Surrogate-model predictions

[estimated r2SCAN+rVV10] I41md NbAs(101) on R-3m Cs2O(0001) (remark: this method failed a lab check: work of separation): work of separation = 0.7 J/m²
[estimated r2SCAN+rVV10] hexagonal Mn5Ge3(10-10)/zinc-blende BeTe(110) (remark: this method failed a lab check: work of separation): work of separation = 0.9 J/m²
[estimated r2SCAN+rVV10] Fd-3m PrMg2(110) on Pnnm PtGe2(110): work of separation = 2.7 J/m²
[estimated r2SCAN+rVV10] orthorhombic Pd7Se4(010)/hexagonal Nb5N6(10-10): work of separation = 2.9 J/m²
[estimated r2SCAN+rVV10] cubic NbC(100)/cubic CeO2(110) (remark: this method failed a lab check: work of separation): work of separation = 1.6 J/m²
[estimated r2SCAN+rVV10] cubic BP(110)/monoclinic Sr2B2O5(001): work of separation = 0.5 J/m²
[estimated r2SCAN+rVV10] cubic MnO(100)/tetragonal K2MgH4(001): work of separation = 0.5 J/m²
[estimated r2SCAN+rVV10] cubic TiIr3(100)/orthorhombic BaI2(100) (remark: this method failed a lab check: work of separation): work of separation = 1 J/m²